# Output of a DFT surrogate (not first-principles results)

Calculations on Si0.5Ge0.5/AlAs0.3125P0.6875 on GaAs(110) with ML-HSE06+SOC (remark: this method failed a lab check) yield a valence band offset of Si0.5Ge0.5 with respect to AlAs0.3125P0.6875 of 1.06 eV.